# Values estimated by a neural network for materials that may not exist (not simulated directly)

With ML-r²SCAN+rVV10, we obtain for amorphous Te58Nb42 oxide (remark: a learned potential made the glass) a density of 5.07 g/cm³.

With ML-r²SCAN+rVV10, we obtain for melt-quenched amorphous 52.7In2O3·47.3HfO2 (remark: a learned potential made the glass) a Young's modulus of 117 GPa.

With ML-HSE06, we obtain for Na6CoBr4Cl4 in I-4m2 an estimated band gap of 4.43 eV.

Calculations on Mg2Hf3O8 in P4_332 with ML-r²SCAN yield an electronic permittivity by r2SCAN of 3.51.

With ML-r²SCAN, we obtain for Sc3Mg on amorphous Al2O3 (remark: a learned potential made the glass) a unrelaxed work of separation of 3.63 J/m².

Calculations on Ti3VAg in Ima2 with ML-r²SCAN yield a plasma frequency of 1.95 eV.

With ML-r²SCAN, we obtain for Ca4Zn2N in I41/amd a bulk modulus of 43.3 GPa.

Calculations on AgMgTaO4 (001) in P2_1 with ML-r²SCAN yield an ionization energy of 5.70 eV.